Machine-learning estimates, not calculations

Pd3Te2(110) on NaMgAs(101)
functional: estimated r2SCAN+rVV10
remark: this method failed a lab check: work of separation
work of separation: 0.99 J/m²

ZrGe2(001) on La2Sn2O7(100)
functional: estimated r2SCAN+rVV10
remark: this method failed a lab check: work of separation
work of separation: 2.22 J/m²

SrSiO3(10-1) on Ag2GeS3(100)
functional: estimated r2SCAN+rVV10
work of separation: 0.46 J/m²

HfPdSn(100) on AgScO2(01-12)
functional: estimated r2SCAN+rVV10
work of separation: 1.97 J/m²

Fm-3m LaTe(100) on P63/mmc Tl(0001)
functional: estimated r2SCAN+rVV10
work of separation: 0.87 J/m²

CoSn(20-21) on ZrSi(001)
functional: estimated r2SCAN+rVV10
work of separation: 2.74 J/m²

Cr(100) on Ag2BaS2(0001)
functional: estimated r2SCAN+rVV10
remark: this method failed a lab check: work of separation
work of separation: 1.77 J/m²

FePt(101) on ZnPdF6(0001)
functional: estimated r2SCAN+rVV10
remark: this method failed a lab check: work of separation
work of separation: 2.28 J/m²

P-62m CaP(10-10) on Fd-3m Si(110)
functional: estimated r2SCAN+rVV10
work of separation: 2.04 J/m²

P63/mcm Zr5Al3C(10-10) on P-43m Cu3TaSe4(110)
functional: estimated r2SCAN+rVV10
remark: this method failed a lab check: work of separation
work of separation: 1.83 J/m²

Ti3InN(111) on GeSe(100)
functional: estimated r2SCAN+rVV10
remark: this method failed a lab check: work of separation
work of separation: 1.92 J/m²

TmAu(110) on Si2N2O(010)
functional: estimated r2SCAN+rVV10
remark: this method failed a lab check: work of separation
work of separation: 2.83 J/m²

Mg(0001) on AlInAs2(100) [zincblende (110)]
functional: estimated r2SCAN+rVV10
remark: this method failed a lab check: work of separation
work of separation: 1.04 J/m²

Au(111) on Mg2V2O7(001)
functional: estimated r2SCAN+rVV10
remark: this method failed a lab check: work of separation
work of separation: 0.51 J/m²

NbSi2(0001) on Be(0001)
functional: estimated r2SCAN+rVV10
work of separation: 2.95 J/m²

Ba3SiO5(110) on CoSb3(110)
functional: estimated r2SCAN+rVV10
work of separation: 1.24 J/m²

interface between Re(0001) and BaF2(110)
functional: estimated r2SCAN+rVV10
remark: this method failed a lab check: a work of adhesion's change between two substrates
work of separation: 0.45 J/m²

interface between Re(0001) and TeO2(101)
functional: estimated r2SCAN+rVV10
remark: this method failed a lab check: a work of adhesion's change between two substrates
work of separation: 1.59 J/m²

MoP(0001) on Sn(100)
functional: estimated r2SCAN+rVV10
work of separation: 4.01 J/m²

Bi4Se3(0001) on Sr2NBr(10-11)
functional: estimated r2SCAN+rVV10
remark: this method failed a lab check: work of separation
work of separation: 0.46 J/m²

ZrMo2(110) on Mo2GaC(10-10)
functional: estimated r2SCAN+rVV10
work of separation: 4.07 J/m²

P4/mbm V3B2(100) on P-421c Pd4Se(100)
functional: estimated r2SCAN+rVV10
work of separation: 4.99 J/m²

Al(001) on VB(111) (CrB structure)
functional: estimated r2SCAN+rVV10
remark: this method has passed no lab check, and failed one on pairs that react
work of separation: 3.43 J/m²

Cu(100) on NdTe(100)
functional: estimated r2SCAN+rVV10
work of separation: 1.62 J/m²